Learned estimates of DFT results for real and hypothetical materials (not simulated directly).

We ran ML-r2SCAN, quasi-harmonic to first order on GaTi3Ir2 (P63/mmc) and found that its r²SCAN orientation-averaged coefficient of linear thermal expansion at 300 K is 9 10⁻⁶/K.